Estimates from a network trained on simulations for possibly hypothetical materials (not calculations):

ML-r2SCAN+rVV10 shifted to the HSE06 gap predicts that Cs3Rb3SbAsBr12 [P-1] has a predicted onset–gap separation (E_onset − E_gap) of 0.124 eV.
ML-HSE gives NbHfPr2N5 [Cmc21, no. 36] (remark: 4f levels left out) a predicted electronic band gap Eg with SOC included of 1.22 eV.